Learned estimates of DFT results for real and hypothetical materials (not calculations).

With ML-HSE06, we obtain for Sr<sub>3</sub>As<sub>2</sub>O<sub>4</sub>F<sub>4</sub> (space group P2<sub>1</sub>/c) a formation energy of -2.84 eV/atom.

With ML-r2SCAN+rVV10, we obtain for La<sub>2</sub>SnBr<sub>2</sub> (lanthanum tin bromide) (space group R-3m) a shear modulus of 12.7 GPa.

Calculations on Ba<sub>2</sub>NiCuP<sub>2</sub> (barium nickel copper phosphide) (space group P-6m2) with ML-r2SCAN yield a shear modulus of 37.8 GPa.

Calculations on zirconium carbide (space group Cmcm) with ML-r2SCAN, quasi-harmonic to first order yield a mean linear thermal expansion at 300 K by r2SCAN of 5.5 10⁻⁶/K.

Calculations on a neutral In vacancy in Rb2NaInSb2 (space group Ibam) (In-rich) with ML-r2SCAN+rVV10 yield a formation energy of 2.46 eV.

With ML-r2SCAN, we obtain for the (10-10) surface of Mg<sub>2</sub>VSn intermetallic (space group P6<sub>3</sub>/mmc) a work function of 3.86 eV.

With ML-r2SCAN+rVV10, we obtain for the Cd(0001)–La<sub>2</sub>SiO<sub>5</sub>(100) interface (remark: this method failed a lab check) a work of separation of 0.71 J/m².

Calculations on Mg<sub>9</sub>Si<sub>3</sub>Pd<sub>4</sub>Rh<sub>8</sub> (space group I4/m) with ML-r2SCAN yield an estimated band gap of 0.00 eV.

Calculations on K replacing Ba in Ba<sub>2</sub>TmNbO<sub>6</sub> (barium thulium niobium oxide) (space group Fm-3m) (growth conditions most conducive to defect formation) with ML-r2SCAN with HSE06 band edges (remark: further charges may be stable) yield a formation energy with Fermi level in mid gap of -0.44 eV.

Calculations on the (011) surface of AgScSnS<sub>4</sub> (silver scandium tin sulfide) (space group Imma) (from the bulk band edges) with ML-r2SCAN yield an ionization energy of 5.50 eV.

Calculations on gadolinium nitride (space group F-43m) with ML-r2SCAN yield a mean linear thermal expansion at 300 K of 3.7 ppm/K.

With ML-r2SCAN+rVV10 with HSE06 band edges, we obtain for a LiTl(110) contact on SrSiO<sub>3</sub>(10-1) (remark: this method failed a lab check) an electron barrier of 1.34 eV.